Formula  Space group  Theory  Remark  Result
Cs2InGa2PbF11  P1, no. 1  ML-r2SCAN shifted to the HSE06 gap  -  static index of refraction (electronic only) 1.60
Ca3CoGeW  R-3, no. 148  ML-r²SCAN  probably metallic, and in good metals electrons carry most of the heat  amorphous limit of the lattice thermal conductivity 0.529 W m⁻¹ K⁻¹
La3Th2Mg5Ge10  P6_3/mmc, no. 194  ML-r²SCAN  -  interband part of Im ε(ω) at a photon energy of 3 eV 18.9
In4SnBi2Sb  I4/mmm  ML-r2SCAN+rVV10  probably metallic, and in good metals electrons carry most of the heat  amorphous limit of the lattice thermal conductivity 0.360 W m⁻¹ K⁻¹
Co3PdMn4Sc2  P4/mmm, no. 123  ML-r²SCAN  -  magnetic moment 1.111 μ_B/atom
Sn9H9AgCuN5  P-1, no. 2  ML-r2SCAN+rVV10  -  universal anisotropy 3.5
Hf4NbSb2O12  Pmma, no. 51  ML-r2SCAN+rVV10  -  interband part of Im ε(ω) at a photon energy of 1.5 eV 1.16
interface between Ba(110) and molybdenum disilicide-type MoSi2(101)  -  ML-r2SCAN+rVV10  this method failed a lab check  Young's contact angle 0 degrees